Surrogate-model predictions

We ran ML-estimated HSE06 on S at a site normally held by C paired with the Be-on-C substitution at nearest-neighbour distance in 4H-SiC (space group P63mc) and found that its equilibrium binding energy at mid-gap is 2.01 eV.